Surrogate-model predictions

{"compound": "film of Nd2O3(0001) [P-3m1] on BAs(110) [F-43m]", "method": "surrogate r2SCAN+rVV10", "W_sep [J m-2]": 1.27}
{"compound": "film of WN(10-10) [P-6m2] on MoO2(100) [P42/mnm]", "method": "surrogate r2SCAN+rVV10", "W_sep [J m-2]": 0.78}